Machine-learning estimates, not calculations

cubic Ti₃InN(100)/orthorhombic TiB(101) interface by ML-r²SCAN+rVV10 => work per unit area to separate the interface into two free surfaces 4.47 J m⁻²
rhombohedral Pt₂Te₃(0001)/hexagonal Zn(0001) interface by ML-r²SCAN+rVV10 => work per unit area to separate the interface into two free surfaces 0.61 J m⁻²
orthorhombic ThSe₂(101)/cubic CsBr(110) interface by ML-r²SCAN+rVV10 => work per unit area to separate the interface into two free surfaces 0.19 J m⁻²
C2/m TaSb2(20-1) on C2/m TaAs2(20-1) by ML-r²SCAN+rVV10 => work per unit area to separate the interface into two free surfaces 1.23 J m⁻²